Output of a DFT surrogate for known or invented materials (not simulated directly).

* Al0.6875Ga0.3125As/In0.1875Ga0.8125As on InP(001): ML-HSE06 with spin–orbit coupling (remark: this method failed a lab check) electron barrier from the first layer into the second -0.63 eV
* Ba3InN in C2/m, (100) facet: ML-DFT (PBEsol) work function 2.57 eV
* FeK2Pb in I-4c2, (112) facet: ML-r2SCAN meta-GGA surface energy 0.22 J/m2
* LaGe/c-BN(110) interface: ML-r2SCAN meta-GGA interface energy 2.77 J/m²